# A fitted model's guesses for possibly hypothetical materials

Crystal & Symmetry & Theory & k-linear spin-splitting coefficient of the valence band [eV Å] \\
\hline
TlK$_3$Br$_6$ & R3 & ML-r2SCAN with spin–orbit coupling & 0.1318 \\
K6SI4 & P4/mnc & ML-r2SCAN with spin–orbit coupling & 0.0000 \\
C$_5$H$_6$Cl$_3$GeN & P2$_1$/c & ML-r2SCAN with spin–orbit coupling & 0.0000 \\
Pa(TeO4)2F & Cc & ML-r2SCAN with spin–orbit coupling & 0.0961 \\
La$_2$OSeF$_2$ & P6$_3$/m & ML-r2SCAN with spin–orbit coupling & 0.0000 \\
Tl$_2$NaF$_7$ & Cmmm & ML-r2SCAN with spin–orbit coupling & 0.0000 \\
CsLi2LaSb2 & P-3m1 & ML-r2SCAN with spin–orbit coupling & 0.0000 \\
Tl$_5$Ca$_5$S$_{10}$I$_3$Cl$_2$ & P$\bar{1}$ & ML-r2SCAN with spin–orbit coupling & 0.0000 \\
Tl$_2$ZnSe$_4$ & I$\bar{4}$2m & ML-r2SCAN with spin–orbit coupling & 0.1329 \\
RbCu(OH)4 & Amm2 & ML-r2SCAN with spin–orbit coupling & 0.0866 \\
B14H10ClN3S & P-1 & ML-r2SCAN with spin–orbit coupling & 0.0000 \\
InLa$_2$Rb$_9$O$_9$ & P1 & ML-r2SCAN with spin–orbit coupling & 0.0987 \\
La12H24C2Br2N2O9 & P21/m & ML-r2SCAN with spin–orbit coupling & 0.0000 \\
Rb$_3$AsO$_4$ & Pnma & ML-r2SCAN with spin–orbit coupling & 0.0000 \\
SnTl$_2$MgCs$_2$Br$_5$F$_9$ & P$\bar{1}$ & ML-r2SCAN with spin–orbit coupling & 0.0000 \\
CsK2TcO4 & I-42m & ML-r2SCAN with spin–orbit coupling & 0.0606 \\